# Surrogate-model predictions (not simulated directly)

Crystal  Space group  Functional  E$_{form}$ [eV atom⁻¹]
intermetallic Y$_4$Al$_3$  No. 166  ML-r2SCAN  -0.35
YTi2C3  P63mc  ML-r2SCAN  -0.58